Learned estimates of DFT results for real and hypothetical materials (not first-principles results).

At the ML-r2SCAN+rVV10 level, Er2MgSe4 in Pnma, no. 62 shows a mean electron mass of 0.6 electron masses. At the ML-HSE06 level, Li on Mg's site in MgSeO4 in Pnma (remark: further charges may be stable) shows a transition level above valence band (0/-1) of 1.0 eV. According to ML-PBEsol, Sr2ScO4 in I4/mmm, no. 139 has a resistivity at 300 K of 80 μΩ cm. According to ML-r²SCAN, amorphous TiWAl (atomic ratio Ti:W:Al = 63:27:10) (remark: a learned potential made the glass) has a density of 8.2 g/cm³.